Surrogate-model predictions

Compound; Space group; Case; Theory; Remark; Result
polar orthorhombic hafnium oxide; Pca2_1, No. 29; Lu–Co defect pair (Lu_Hf–Co_i); ML-HSE06; shallow levels aren't counted; (3-/4-) charge transition level above the VBM 5.97 eV
Si2N2O; Cmc21; Fe on Si's site next to Te on N's site; ML-predicted HSE06; shallow levels aren't counted; (2+/+) charge transition level above the VBM 0.44 eV
BAs; F-43m; vanadium migration by the interstitial mechanism, zinc-blende, charge -1; surrogate r²SCAN; -; migration barrier 2.34 eV
monoclinic ZrO2; P21/c; La on Zr's site next to Zn on Zr's site; ML-estimated HSE06; -; pairing energy (neutral pair from neutral constituents, > 0 is attractive) 1.44 eV
C; Fd-3m; B on C's site next to interstitial vanadium (V, which isn't a vacancy); ML-predicted HSE06; shallow levels aren't counted; (0/-) charge transition level above the VBM 4.86 eV
β-gallium oxide; -; C–Cl defect pair (C_O–Cl_i); surrogate HSE06; -; pairing energy (C_O[0] + Cl_i[-] -> (C_O–Cl_i)[-], > 0 is attractive) 1.23 eV
InGaZnO4; P2/m; Mn on Ga's site next to a vacancy of In, an ordered alloy; surrogate HSE06; -; pairing energy (Fermi level at the valence band maximum, > 0 is attractive) 0.23 eV
α-Al2O3; R-3c; Sn on Al's site next to a vacancy of Al; ML-predicted HSE06; -; pairing energy (Fermi level at the valence band maximum, > 0 is attractive) -0.48 eV